According to ML-DFT-r2SCAN, InGa5N4 (space group C2/m) has a bulk modulus of 126 GPa.

At the ML-DFT-r2SCAN level, CaTiAs (space group I4/mmm) shows a bulk modulus of 69 GPa.

At the ML-DFT-HSE06 level, La₇Lu₂₄AlO₄₈ (space group R3̄) shows an E_f of -3.63 eV per atom.

According to ML-r2SCAN+rVV10, La₂O₃-ZnO glass (37.4 mol% ZnO, balance La₂O₃) (remark: a learned potential made the glass) has an elastic modulus of 77 GPa.

At the ML-HSE06+SOC level, the junction between In₀.₅Al₀.₃₁₂₅Ga₀.₁₈₇₅As and InAlAs (In fraction 0.375), (001) orientation, at the in-plane lattice constant of GaAs (remark: this method failed a lab check) shows a VBO (first layer − the second layer) of 0.18 eV.

At the ML-DFT-HSE06 level, a (0 2 1) slab of Sr₂Mg₃O₅ (space group Cmcm) (from the bulk band edges) shows an ionization potential (IP) of 4.75 eV.

At the ML-DFT-r2SCAN level, Nb₂NiBi₂Pt (space group Pnma) shows an intrinsic resistivity at 300 K of 83 uOhm cm.

At the ML-DFT-r2SCAN level, Sc₂Co₆B (space group R3̄m) shows a predicted energy band gap of 0.00 eV.

At the ML-DFT-r2SCAN level, cesium fluoride (CsF) (space group Pm3̄m) shows a predicted energy band gap of 6.71 eV.

According to ML-r2SCANh, PrAg₂BiSb₄O₁₄ (space group C2/m) (remark: 4f levels left out) has a predicted energy band gap of 2.38 eV.

According to ML-HSE06+D3, As₂Se₂S (space group R3̄m) has a high-frequency relative permittivity of 25.3.

At the ML-DFT-r2SCAN level, a neutral Ag vacancy in Ag3Zn5 (space group Cmmm) (Ag-rich) shows an E_f of 0.38 eV.